Crystal & Theory & Ec − EF at the interface [eV] \\
\hline
corundum-structured Ga2O3 (0001) covered by Ce (001) & ML-r2SCAN+rVV10 with HSE06 band edges & 0.31 \\